ML estimates for materials that may not exist.

- CaSn2As2 in R-3m: ML-r2SCAN+rVV10 ΔHf -0.64 eV atom⁻¹